Formula & Space group & System & Functional & Remark & Result \\
\hline
orthorhombic Zr-Sc-Tc compound Zr$_{3}$ScTc$_{4}$(001) slab & Cmmm, #65 & - & ML-r2SCAN meta-GGA & - & surface energy per unit area 2.2 J m-2 \\
Mo$_{3}$Ga–3C-SiC(110) interface & - & - & ML-r²SCAN with HSE06 band edges & this method failed a lab check & barrier height Φ$_{Bn}$ 0.5 eV \\
Rh(001) on CaCO3(10−14) (calcite structure) & - & - & ML-r²SCAN+rVV10 with HSE06 band edges & - & barrier height Φ$_{Bn}$ 4.0 eV \\
tetragonal scandium niobium oxide ScNbO$_{4}$ & I4$_{1}$/a, #88 & - & ML-PBE0 & - & estimated band-gap energy 5.9 eV \\
TiNi3 on Ge(001) & - & - & ML-r²SCAN with HSE06 band edges & this method failed a lab check & barrier height Φ$_{Bn}$ 0.5 eV \\
junction between SrZrO$_{3}$ and Ba$_{0.5}$Pb$_{0.5}$HfO$_{3}$ on a (001) BaSnO$_{3}$ substrate & - & - & an ML model of a dielectric-dependent hybrid + spin-orbit coupling & this method failed a lab check & conduction band offset ΔE$_{c}$ (positive if lower in the first layer) -0.6 eV \\
ZnO/In0.125Al0.875N on Al0.25Ga0.75N(0001) & - & - & ML-HSE06 + spin-orbit coupling & this method failed a lab check & valence band offset ΔE$_{v}$ (positive if lower in the second layer) 0.6 eV \\
rhombohedral silver mercury iodide AgHg$_{2}$I & R3m, #160 & - & ML-HSE06 with spin-orbit coupling where it matters, over all directions & - & CBM effective mass 0.25 m₀ \\
Si-Al-O-N glass (cation ratio Si:Al = 52:48, N/(N+O) = 0.22) & - & - & ML-r2SCAN meta-GGA & a learned potential made the glass & static dielectric constant 7.0 \\
orthorhombic magnesium aluminum sulfide MgAl$_{2}$S$_{4}$ & Pnma, #62 & substitutional vanadium impurity at the magnesium site, defect formation energy minimized over growth conditions & ML-r²SCAN with HSE06 band edges & further charges may be stable & formation energy ΔE$_{f}$ with the Fermi level at the center of the bandgap 0.5 eV \\
monoclinic LaMgSc3In2Ag6 & P21/c, No. 14 & - & ML-r2SCAN meta-GGA & - & ω$_{p}$ 3.0 eV \\
hexagonal tantalum niobium germanide Ta$_{3}$Nb$_{2}$Ge$_{3}$ & P6$_{3}$/mcm, #193 & - & ML-r2SCAN meta-GGA & - & heat of formation -0.4 eV per atom \\
SiAlCaO$_{x}$ glass (Si:Al:Ca = 57:26:17) & - & - & ML-r2SCAN meta-GGA & a learned potential made the glass & static dielectric constant 6.2 \\
amorphous Co52Fe19B17Ge12 & - & - & ML-r2SCAN meta-GGA & a learned potential made the glass & ΔE$_{form}$ 0.0 eV per atom \\
CoCuPt2O6 & Cmmm & - & ML-r²SCAN+U & - & hole effective mass m$_{h}$* 2.3 m₀ \\
ScHf5N6 & C2/m & neutral N vacancy, N-rich & ML-r2SCAN meta-GGA & - & defect formation energy 3.8 eV \\